{"formula": "amorphous Ni52Hf29Mg11La8 oxynitride with 80% N", "xc": "ML-r²SCAN+rVV10", "remark": "a learned potential made the glass", "Young's modulus [GPa]": 125}
{"formula": "TaRu3C", "sg": "Pm-3m, #221", "xc": "ML-r2SCAN", "rigidity modulus [GPa]": 162}